This document contains no calculations or measurements, only machine-learned estimates of what each named method would give. Some random noise has been added.

The ML-predicted r²SCAN data give the energy of segregation (dopant at the optimal interface site minus dopant in the semiconductor) for N on the Si sublattice at the ZrGe (FeB type)/Si(001) interface (remark: an idealized interface) as about -3.2 eV.
In the ML-predicted r²SCAN description of one Al atom in an interstitial position at the Ge(001) face beneath a layer of YGe (remark: an idealized interface), the bulk-to-interface transfer energy (dopant energy at the best interface site minus that in the semiconductor) is -2.18 eV.
ML-predicted HSE06 | Ba on Al's site next to interstitial Sc in rhombohedral LaAlO3 (R-3c) | complex binding energy for neutral pair from neutral constituents (positive if bound) | 5.37 eV
At the ML-predicted r²SCAN level, the interface segregation energy (referenced to the dopant inside the semiconductor, negative if the best interface site attracts it) for one B atom in place of a host Si atom at the interface of Gd on Si(001) (remark: an idealized interface) is -1.6 eV.
Checked the ML-predicted HSE06 binding energy for neutral pair from neutral constituents (positive if bound) for the Al-Fe pair (Al_Zn–Fe_i) in zinc-blende ZnSe (F-43m) and got 0.58 eV.
The ML-predicted r²SCAN functional places the solute segregation energy (energy with the dopant at its preferred interface site less that with it in the semiconductor) for the B_Si substitutional defect at the buried interface of Ni3B-covered Si(110) (remark: an idealized interface) at -0.63 eV.
Our ML-predicted HSE06 estimate of the E_bind (neutral defects, positive if bound) for H on Si's site next to interstitial Co in diamond cubic Si (Fd-3m) is about 3.6 eV.
[ML-predicted r²SCAN] The bulk-to-interface segregation energy for the Al_Si substitutional defect at the plane of contact between YRh5 (relaxed from COD 1523668) and Si(110) (remark: an idealized interface) is -1.8 eV.
